Estimated by a model fitted to DFT

Formula & Functional & Remark & Work of separation [J/m²] \\
\hline
Ta$_5$Si$_3$(211) (I4/mcm) on RbO(011) (Immm) & ML-estimated r2SCAN+rVV10 & this method failed a lab check: work of separation & 0.91 \\
MgAg(110) (Pm$\bar{3}$m) on NbSi$_2$(10$\bar{1}$0) (P6$_2$22) & ML-estimated r2SCAN+rVV10 & - & 2.18 \\